Al_Hf in HfO2 (hafnium oxide) in Pca21, no. 29 was studied in ML-HSE (remark: further charges may be stable), where its charge-state transition level (0/-1) referenced to the VBM equals 0.91 eV.

Sb_Se in Na2PtSe2 in Cmc21, no. 36 was studied in ML-r²SCAN with HSE06 band edges (remark: further charges may be stable), where its charge-state transition level (0/-1) referenced to the VBM equals 1.11 eV.

N on Se's site in NaCuSe in Pnma was studied in ML-r²SCAN+rVV10 with HSE06 band edges (remark: further charges may be stable), where its charge-state transition level (0/-1) referenced to the VBM equals 0.95 eV.

Within ML-PBE0, As on Si's site in Si3N4 in P63/m (remark: further charges may be stable) is found to have a charge-state transition level (0/-1) referenced to the VBM of 3.54 eV.

Sr_Na in Cs4NaAgBi2 in C2/m, no. 12 was studied in ML-HSE (remark: further charges may be stable), where its charge-state transition level (0/-1) referenced to the VBM equals 1.35 eV.

V_H in C15H18N2O2Ti in P21/m, no. 11 was studied in ML-r²SCAN+rVV10 with HSE06 band edges (remark: further charges may be stable), where its charge-state transition level (0/-1) referenced to the VBM equals 3.50 eV.

Within ML-DD-RSH-CAM, Al on Pb's site in PbSe in Fm-3m (remark: further charges may be stable) is found to have a charge-state transition level (0/-1) referenced to the VBM of 0.80 eV.

Within ML-HSE, Li_Hg in Cu2HgSiTe3Se in Cm, no. 8 (remark: further charges may be stable) is found to have a charge-state transition level (0/-1) referenced to the VBM of 0.03 eV.

Within ML-HSE, Rb_Sn in Rb2Sn3S4 in Fddd, no. 70 (remark: further charges may be stable) is found to have a charge-state transition level (0/-1) referenced to the VBM of 0.35 eV.

Within ML-HSE, a substitutional gold impurity at the nitrogen site in monoclinic Sr₆Nb₂PN₉ in Pc (remark: further charges may be stable) is found to have a charge-state transition level (0/-1) referenced to the VBM of 2.29 eV.

Within ML-HSE, Ru on O's site in BiGaTeO6 in P312 (remark: further charges may be stable) is found to have a charge-state transition level (0/-1) referenced to the VBM of 2.20 eV.

Within ML-DD-RSH-CAM, N_S in CdAlSbS in R3m, no. 160 (remark: further charges may be stable) is found to have a charge-state transition level (0/-1) referenced to the VBM of 0.04 eV.

As_S in TiS4 in Cc, no. 9 was studied in ML-r²SCAN with HSE06 band edges (remark: further charges may be stable), where its charge-state transition level (0/-1) referenced to the VBM equals 0.65 eV.

Within ML-r²SCAN with HSE06 band edges, Li_Zn in ZnAl2GeN4 in I-42m, no. 121 (remark: further charges may be stable) is found to have a charge-state transition level (0/-1) referenced to the VBM of 0.97 eV.

Mg_Ga in Sr3Ga2P4 in C2/c, no. 15 was studied in ML-HSE (remark: further charges may be stable), where its charge-state transition level (0/-1) referenced to the VBM equals 0.02 eV.

V_F in BeSeF8 in Pnnm, no. 58 was studied in ML-r²SCAN+rVV10 with HSE06 band edges (remark: further charges may be stable), where its charge-state transition level (0/-1) referenced to the VBM equals 4.95 eV.

Within ML-r²SCAN with HSE06 band edges, Al on Ge's site in SiGeTeO6 in P312 (remark: further charges may be stable) is found to have a charge-state transition level (0/-1) referenced to the VBM of 0.57 eV.

Mn_Be in ordered BeTe0.5Se0.5 in Cm, no. 8 was studied in ML-DD-RSH-CAM (remark: further charges may be stable), where its charge-state transition level (0/-1) referenced to the VBM equals 2.59 eV.

Within ML-HSE, Mg_Al in Al2O3 (alumina) in C2/m, no. 12 (remark: further charges may be stable) is found to have a charge-state transition level (0/-1) referenced to the VBM of 0.62 eV.

Within ML-DD-RSH-CAM, Zr on La's site in LaMg3Bi3 in R-3 (remark: further charges may be stable) is found to have a charge-state transition level (0/-1) referenced to the VBM of 0.90 eV.

Within ML-r²SCAN with HSE06 band edges, V_Si in β-lutetium pyrosilicate (remark: further charges may be stable) is found to have a charge-state transition level (0/-1) referenced to the VBM of 2.84 eV.

Ni_Al in Sr3AlSb3 in Cmce, no. 64 was studied in ML-r²SCAN+rVV10 with HSE06 band edges (remark: further charges may be stable), where its charge-state transition level (0/-1) referenced to the VBM equals 0.33 eV.

Within ML-r²SCAN with HSE06 band edges, Bi_Se in ZnAlAsSe in R3m, no. 160 (remark: further charges may be stable) is found to have a charge-state transition level (0/-1) referenced to the VBM of 0.75 eV.

V_Se in Ag2GaAlSe4 in I-4, no. 82 was studied in ML-r²SCAN+rVV10 with HSE06 band edges (remark: further charges may be stable), where its charge-state transition level (0/-1) referenced to the VBM equals 1.54 eV.